Surrogate-model predictions

[ML-HSE06] 4H-SiC, Sc_Si-Co_i pair (remark: shallow levels aren't counted): +1/0 level below the conduction band minimum = 1.94 eV